Estimated by a model fitted to DFT

low quartz (SiO$_2$), nearest-neighbor K$_\text{i}$–V$_\text{O}$ pair / estimated DFT-HSE06 (remark: shallow levels aren't counted) / (+3/+1) defect level above the top of the valence band 1.79 eV
α-GaN, nearest-neighbor Ga$_\text{i}$–Fe$_\text{Ga}$ pair / ML-predicted DFT-HSE06 (remark: shallow levels aren't counted) / (+3/+2) defect level above the top of the valence band 0.6 eV
alpha-Al$_2$O$_3$, nearest-neighbor N$_\text{i}$–Li$_\text{Al}$ pair / ML-DFT-HSE06 (remark: shallow levels aren't counted) / (−1/−2) defect level above the top of the valence band 4.05 eV
m-HfO$_2$, nearest-neighbor Mn$_\text{i}$–Sr$_\text{Hf}$ pair / ML-estimated DFT-HSE06 (remark: shallow levels aren't counted) / (+1/0) defect level above the top of the valence band 2.51 eV